# Learned estimates of DFT results for real and hypothetical materials (not calculations)

We ran ML-r2SCAN meta-GGA on the (114) surface of MnNi9Ge2 (P4/mmm) and found that its E_surf is 1.9 J/m^2.